formula, symmetry, method, bulk modulus [GPa]
Cu2HgSnTe3S, Cm, ML-r2SCAN+rVV10, 55
Ba2Ag4O3, Cmcm, ML-DFT-r2SCAN, 72
MnAg3, I4/mmm, ML-DFT-r2SCAN, 102
YLu4Mg, P4/mmm, ML-DFT-r2SCAN, 45.0
Fe4AgWO2F15, Pnnm, ML-r2SCAN+U, 47.2
Na5NbO5, C2/m, ML-DFT-r2SCAN, 70
As5H5BF3NO, P-1, ML-r2SCAN+rVV10, 14.8
YbCo3P2, I-4m2, ML-DFT-r2SCAN, 173
CuFe2(As2O7)2, P2_1/c, ML-r2SCAN+U, 62
calcium orthovanadate, C2/m, ML-r2SCAN+U, 95
Sr3Ho4O9, Pm, ML-r2SCAN+rVV10, 129
La2Co12As7, P-6, ML-DFT-r2SCAN, 150
ScK2Ge, P4/mmm, ML-r2SCAN+rVV10, 14.5
Cu2SrSiO4, I-42m, ML-DFT-r2SCAN, 111
Bi3AlS6, Cmc2_1, ML-r2SCAN+rVV10, 59
LaBa, P6_3/m, ML-r2SCAN+rVV10, 13.8
Ta3Se5Cl7, P2_1/m, ML-r2SCAN+rVV10, 22.2
CsLuAu2Sb2, P-3m1, ML-DFT-r2SCAN, 41.9
Mo4TcGeB2, I4/mcm, ML-DFT-r2SCAN, 282
NaSiB6, Cmce, ML-r2SCAN+rVV10, 157
Ba3Bi(BO3)3, P3, ML-DFT-r2SCAN, 66
TiAl3Zn3Co8Pd, C2/m, ML-DFT-r2SCAN, 160
LaTh3MoAs5N2, C2/m, ML-DFT-PBEsol, 93
DyCoSeO6, P-31c, ML-r2SCAN+U, 185